Approximate values from a learned model for possibly hypothetical materials.

* RbAsF6 in R-3, (01-12) surface: ML-DFT (r2SCAN) E_surf 0.14 J m-2
* Pt3Sb4As3 in Im-3m, (332) surface: ML-DFT (r2SCAN) E_surf 0.53 J m-2